{"formula": "hexagonal cadmium selenide (10-10)/lead telluride (100) stack, lattice match 2", "xc": "ML-r²SCAN+rVV10", "remark": "this method failed a lab check", "interface separation energy [J m⁻²]": 0.4}
{"formula": "amorphous Si65B15La15Ti5 oxide", "xc": "ML-r²SCAN", "remark": "a learned potential made the glass", "static k value": 6.6}
{"formula": "Sn6SiSe8", "sg": "P63mc", "case": "(11-20) surface", "xc": "ML-RPBE", "hydrogen adsorption energy calculated with the RPBE functional [eV]": 0.5}
{"formula": "bilayer BiSe2", "xc": "ML-r²SCAN+rVV10", "remark": "this method failed a lab check", "separation work [J m⁻²]": 0.34}
{"formula": "orthorhombic SbSAt", "sg": "Pmn2_1, #31", "xc": "ML-HSE06", "predicted electronic band gap [eV]": 1.5}
{"formula": "β-In0.5Ga1.5O3/β-Al0.75Ga1.25O3 interface grown on β-Al0.25Ga1.75O3(001)", "xc": "an ML model of a dielectric-dependent hybrid + SOC", "remark": "this method failed a lab check", "conduction band step from β-In0.5Ga1.5O3 to β-Al0.75Ga1.25O3 [eV]": 1.0}
{"formula": "monoclinic Ba3Pd2Sb4", "sg": "C2/m, #12", "xc": "ML-r²SCAN+rVV10", "G-modulus [GPa]": 24}
{"formula": "amorphous Si84Co16 oxide", "xc": "ML-r²SCAN", "remark": "a learned potential made the glass", "static k value": 4.4}